Approximate values from a learned model for materials that may not exist (not calculations):

Calculations on Cs<sub>2</sub>Ge<sub>3</sub>O<sub>7</sub> [P3<sub>2</sub>21] with ML-r²SCAN yield an estimated dE_g^dir/d ln V of -4.1 eV. Calculations on CdHf<sub>2</sub>TeO<sub>8</sub> [Fddd] with ML-r²SCAN yield an estimated dE_g^dir/d ln V of -7.9 eV. Calculations on Fr2NaAlF6 [R-3m] with ML-r²SCAN yield an estimated dE_g^dir/d ln V of -7.3 eV. Calculations on K<sub>2</sub>SbCl<sub>3</sub>F<sub>2</sub> [P1] with ML-r²SCAN yield an estimated dE_g^dir/d ln V of 0.9 eV. Calculations on Mg2CdSiTeO3 [P-1] with ML-r²SCAN yield an estimated dE_g^dir/d ln V of -1.7 eV. Calculations on RuIrF6 [R-3] with ML-r²SCAN+U yield an estimated dE_g^dir/d ln V of -0.1 eV. Calculations on RbGdTe4 [P4/nbm] with ML-r²SCAN+rVV10 yield an estimated dE_g^dir/d ln V of 0.3 eV. With ML-r²SCAN+U+rVV10, we obtain for Rb<sub>4</sub>Ti<sub>4</sub>OF<sub>12</sub> [Cm] an estimated dE_g^dir/d ln V of 0.5 eV. Calculations on C<sub>6</sub>H<sub>3</sub>N<sub>2</sub>SI [P-1] with ML-r²SCAN+rVV10 yield an estimated dE_g^dir/d ln V of 1.1 eV. Calculations on ordered Rb<sub>1.5</sub>Li<sub>0.5</sub>MoO<sub>4</sub> [P-3m1] with ML-r²SCAN yield an estimated dE_g^dir/d ln V of 0.3 eV. With ML-r²SCAN+U, we obtain for Nd<sub>2</sub>Ti<sub>2</sub>O<sub>7</sub> [Fd-3m] (remark: 4f levels left out) an estimated dE_g^dir/d ln V of -2.9 eV. Calculations on Y<sub>9</sub>Ti<sub>2</sub>Al<sub>3</sub>CrS<sub>21</sub> [P2<sub>1</sub>/m] with ML-r²SCAN yield an estimated dE_g^dir/d ln V of 0.9 eV. With ML-r²SCAN, we obtain for Sr<sub>2</sub>LaSbO<sub>6</sub> [P2<sub>1</sub>/c] an estimated dE_g^dir/d ln V of -6.4 eV. With ML-r²SCAN, we obtain for Ca3InAs3 [Pnma] an estimated dE_g^dir/d ln V of 1.4 eV. With ML-r²SCAN, we obtain for Ag<sub>3</sub>NbSe<sub>3</sub>Cl [R3m] an estimated dE_g^dir/d ln V of -0.1 eV.